VNi₂P₃ in Pmc2₁, #26 | ML-r²SCAN | shear modulus 96 GPa
La₂TeO₆ (lanthanum orthotellurate) in P2/c, #13 | ML-HSE | estimated band gap 4.9 eV